crystal & space group & functional & remark & estimated band gap Eg [eV] \\
\hline
Ca3PbO & #221 & ML-hybrid DFT (HSE06) & - & 0.29 \\
Na3GdCl6 & #14 & ML-hybrid DFT (HSE06) & - & 6.27 \\
Ti2Nb3In2ReO18 & P-31c & ML-hybrid DFT (HSE06) & - & 3.47 \\
Ba7Am16Cu4Pt4VO40 & #1 & ML-hybrid DFT (HSE06) & - & 0.97 \\
Cu12HgS6 & R-3 & ML-hybrid DFT (HSE06) & - & 1.10 \\
Ca4In2N & #139 & ML-hybrid DFT (HSE06) & - & 0.00 \\
Rb2CdNiF6 & #14 & ML-hybrid DFT (HSE06) & - & 5.47 \\
Sr3Mg3Zn2Ag2P6 & #2 & ML-hybrid DFT (HSE06) & - & 1.44 \\
CaO2 & #205 & ML-DD-RSH-CAM & - & 8.30 \\
Sr5As2Te2 & #164 & ML-hybrid DFT (HSE06) & - & 1.74 \\
TlCdF3 & R3c & ML-hybrid DFT (HSE06) & - & 4.93 \\
Y4Te12IrOsPb2 & #2 & ML-hybrid DFT (HSE06) & - & 0.00 \\
ordered CuNiTe1.75Se0.25 & #46 & ML-hybrid DFT (HSE06) & - & 0.00 \\
AgSb5S8 & #4 & ML-hybrid DFT (HSE06) & - & 1.74 \\
La3BiS6 & #11 & ML-hybrid DFT (HSE06) & - & 2.51 \\
Ba6Mn5Cu7Te6S15 & #1 & ML-hybrid DFT (HSE06) & - & 0.00 \\
LiGa2AsS2 & I-4m2 & ML-DD-r²SCANH with spin-orbit coupling & - & 2.49 \\
Nd3AcPa4O16 & #115 & ML-hybrid DFT (HSE06) & 4f levels left out & 4.39 \\
ScAsS3 & #11 & ML-HSE06+D3 & - & 1.43 \\
La3Ag3TeS8 & #1 & ML-hybrid DFT (HSE06) & - & 1.80 \\
Ti2In5TeS4 & #11 & ML-hybrid DFT (HSE06) & - & 0.00 \\
Al2VS4 & #166 & ML-hybrid DFT (HSE06) & - & 1.95 \\
Cd3Te2S & #86 & an ML model of an optimally tuned hybrid with spin-orbit coupling & - & 1.93 \\
La35LuMo6O72 & #1 & ML-hybrid DFT (HSE06) & - & 3.69 \\
Ge2S3I2 & P-3 & ML-hybrid DFT (HSE06) & - & 2.71 \\
CsY5S8 & #12 & ML-hybrid DFT (HSE06) & - & 3.09 \\
Zr8Mg11 & Pmn21 & ML-hybrid DFT (HSE06) & - & 0.00 \\
HoSnBiO5 & #2 & ML-DD-r²SCANH with spin-orbit coupling & 4f levels left out & 4.67 \\
HfIn2AlSe6 & C2/c & ML-hybrid DFT (HSE06) & - & 0.00 \\
Rb21SrPo7F9 & #2 & ML-hybrid DFT (HSE06) & - & 2.34 \\
Pb4SiS5 & #1 & ML-hybrid DFT (HSE06) & - & 1.34 \\
Ba2AgAsSe & P63/mmc & ML-hybrid DFT (HSE06) & - & 1.03 \\